Estimated by a model fitted to DFT

Compound & Functional & Remark & Work of separation [J/m²] \\
\hline
ZnSnAs2 (110) [I-42d] on BaSnO3 (110) [Pm-3m] & surrogate r2SCAN+rVV10 & - & 1.29 \\
NdCd (110) [Pm-3m] on SrSn2As2 (0001) [R-3m] & surrogate r2SCAN+rVV10 & - & 1.13 \\
Cd (10-10) [P6_3/mmc] on LaSe (100) [Fm-3m] & surrogate r2SCAN+rVV10 & - & 1.05 \\
CrSb (10-10) [P6_3/mmc] on Cr3C2 (101) [Pnma] & surrogate r2SCAN+rVV10 & - & 2.55 \\
LaAlO3 (0001) [R-3c] on GaN (10-10) [P6_3mc] & surrogate r2SCAN+rVV10 & - & 1.5 \\
Ti5Si3 (10-10) [P6_3/mcm] on TaSb2 (001) [C2/m] & surrogate r2SCAN+rVV10 & - & 3.5 \\
P6/mmm ZrB2(0001) on I-42d CuGaSe2(101) & surrogate r2SCAN+rVV10 & this method failed a lab check: work of separation & 2.86 \\
YNi2 (100) [Fd-3m] on Sr3SnO (110) [Pm-3m] & surrogate r2SCAN+rVV10 & - & 1.55 \\
NdCd (111) [Pm-3m] on Ag4SiO4 (110) [P4_2/n] & surrogate r2SCAN+rVV10 & this method failed a lab check: work of separation & 3.22 \\
TmIn3 (110) [Pm-3m] on RbSmSe2 (10-14) [R-3m] & surrogate r2SCAN+rVV10 & this method failed a lab check: work of separation & 0.84 \\
RuAl (100) [Pm-3m] on Ni (111) [Fm-3m] & surrogate r2SCAN+rVV10 & - & 4.78 \\
Pd4Se (100) [P-42_1c] on InGa3N4 (010) [Cm] [wurtzite (11-20)] & surrogate r2SCAN+rVV10 & this method failed a lab check: work of separation & 2.59 \\
CuPN2 (100) [I-42d] on KCl (100) [Fm-3m] & surrogate r2SCAN+rVV10 & - & 0.63 \\
Bi2SiO5 (100) [Cmc2_1] on ZnO (10-10) [P6_3mc] & surrogate r2SCAN+rVV10 & - & 1.29 \\
Pm-3m MgAu(111) on P63mc ZnS(0001)A & surrogate r2SCAN+rVV10 & this method failed a lab check: work of separation & 1.4 \\
Pnma GaO2H(100) on I-42m Cu2HgSiTe4(110) & surrogate r2SCAN+rVV10 & - & 0.36 \\
InBi (102) [P4/nmm] on TbZn (110) [Pm-3m] & surrogate r2SCAN+rVV10 & - & 1.61 \\
TiSe2 (0001) [P-3m1] on KCl (100) [Fm-3m] & surrogate r2SCAN+rVV10 & this method failed a lab check: work of separation & 0.23 \\
FeNi3 (111) [Pm-3m] on FeNi (100) [P4/mmm] & surrogate r2SCAN+rVV10 & - & 4.33 \\
Mo (110) [Im-3m] on TeO3 (10-11) [R-3c] & surrogate r2SCAN+rVV10 & this method failed a lab check: work of separation & 5.45 \\
Pnma FeB(210) on I4/mmm Ba2ZnN2(001) & surrogate r2SCAN+rVV10 & this method failed a lab check: work of separation & 1 \\
ZrPtGe (101) [Pnma] on NbSe2 (0001) [P6_3/mmc] & surrogate r2SCAN+rVV10 & - & 1.48 \\
Ag2SeO4 (111) [Fddd] on MgCN2 (01-12) [R-3m] & surrogate r2SCAN+rVV10 & - & 0.66 \\
NbSi2 (10-10) [P6_222] on As2S3 (010) [P2_1/c] & surrogate r2SCAN+rVV10 & this method failed a lab check: work of separation & 1.83 \\
Fd-3m MgCu2(111) on P63/mmc TaS2(0001) & surrogate r2SCAN+rVV10 & - & 1.93 \\
Cd (10-10) [P6_3/mmc] on InSe (0001) [R3m] & surrogate r2SCAN+rVV10 & this method failed a lab check: work of separation & 0.33 \\
TaN (100) [Fm-3m] on PdSb2 (100) [Pa-3] & surrogate r2SCAN+rVV10 & - & 1.21 \\
SrSe (100) [Fm-3m] on RuAs2 (101) [Pnnm] & surrogate r2SCAN+rVV10 & - & 0.78 \\
P-3m1 Sm2O2S(0001) on Fm-3m Li2Te(111) & surrogate r2SCAN+rVV10 & - & 0.56 \\
P2/c ZnWO4(110) on R-3m MgB9N(10-11) & surrogate r2SCAN+rVV10 & - & 2.32 \\
Bi2Ru2O7 (111) [Fd-3m] on HfS2 (0001) [P-3m1] & surrogate r2SCAN+rVV10 & this method failed a lab check: work of separation & 0.77 \\
Mn2Au (110) [I4/mmm] on Ge2As2Te5 (0001) [P-3m1] & surrogate r2SCAN+rVV10 & this method failed a lab check: work of separation & 1.12 \\